Properties predicted by machine learning for real and hypothetical materials:

We ran ML-r²SCAN on LiTcO₃ (space group R3c) and found that its resistivity ρ at 300 K is 40.6 μΩ-cm.
We ran ML-r²SCAN on Mo at infinite dilution in Ag (space group Fm3̄m) and found that its solution energy referenced to the solute's elemental chemical potential is 2.63 eV.
When a-Ag₂As₁₃Sb₁₇Se₆₈ is calculated with ML-r²SCAN+rVV10 (remark: a learned potential made the glass), the density is 4.87 g/cm^3.
We ran ML-DD-RSH-CAM on Al on Se's site in CuAlSe2 (space group I-42d) (remark: further charges may be stable) and found that its acceptor ionization energy (0/-) is 2.21 eV.
We ran ML-r²SCAN+rVV10 on SrEu₂AsCl₃ (space group P4/mmm) and found that its heat of formation is -2.36 eV/atom.
When Mg2V4O9 (space group P4/mmm) is calculated with ML-r²SCAN+U, the hole effective mass is 5.7 m₀.
We ran ML-r²SCAN on Ni₂OS (001) (space group Pmmn) and found that its γ_surf is 0.51 J m-2.
When the Mg₀.₁₂₅Zn₀.₈₇₅O/Mg₀.₁₈₇₅Cd₀.₁₂₅Zn₀.₆₈₇₅O heterojunction on a (0001) ZnO substrate is calculated with ML-HSE06 + SOC (remark: this method failed a lab check), the conduction band offset of Mg₀.₁₈₇₅Cd₀.₁₂₅Zn₀.₆₈₇₅O with respect to Mg₀.₁₂₅Zn₀.₈₇₅O is -0.25 eV.
We ran ML-r²SCAN on InGaTe (space group Imma) and found that its heat of formation is -0.15 eV/atom.
When the In₀.₀₆₂₅Al₀.₉₃₇₅As/In₀.₁₂₅Al₀.₅Ga₀.₃₇₅As heterojunction on a (110) GaAs substrate is calculated with ML-HSE06 + SOC (remark: this method failed a lab check), the conduction band offset of In₀.₁₂₅Al₀.₅Ga₀.₃₇₅As with respect to In₀.₀₆₂₅Al₀.₉₃₇₅As is 0.18 eV.
We ran ML-r²SCAN on Sr₂Nd₂Nb₄AgO₁₆ (space group P4/nmm) and found that its static dielectric constant ε0 is 70.
When MgIn₂F₄ (space group C2/c) (T = 300 K) is calculated with ML-r²SCAN, the isotope-pure lattice thermal conductivity (LTC) is 1.19 W/m·K.